Within ML-r2SCAN+rVV10, Rh (001) on a MgAl2O4 (001) substrate (remark: this method failed a lab check) is found to have a work of separation of 1.14 J/m².